Machine-learning estimates, not calculations

Fm-3m Pd(100) on Pm-3m LaPb3(100); surrogate r²SCAN+rVV10; work of separation: 3.29 J m⁻²
monoclinic BiVO4(010) deposited on cubic BN(100); surrogate r²SCAN+rVV10; work of separation: 2.68 J m⁻²